TaN-terminated tungsten carbide-structured TaN (10−11)/Rh (001) interface
functional: ML-r²SCAN+rVV10
remark: this method failed a lab check
work of separation: 4.55 J/m²

Sn in I41/amd, Bi as a dilute alloying solute
functional: ML-DFT (r2SCAN)
heat of solution from its element: 0.23 eV